Rough figures, taken from calculations and perturbed at random

approximate DFT-HSE06 gives a lutetium–nitrogen defect pair (Lu_Hf–N_O) in monoclinic HfO2 in P21/c, No. 14 a binding energy (positive if they attract) (between neutral defects) of 1.62 eV.